Estimated by a model fitted to DFT

| Crystal | Theory | Remark | Work of separation W_sep [J m⁻²] |
|---|---|---|---|
| cubic LiCl(100) with a rock-salt PaN(111) overlayer | ML-predicted r2SCAN+rVV10 | this method failed a lab check: work of separation | 0.52 |
| orthorhombic BaI2(100) with a rhombohedral CaGa2As2(10-14) overlayer | ML-predicted r2SCAN+rVV10 | - | 0.35 |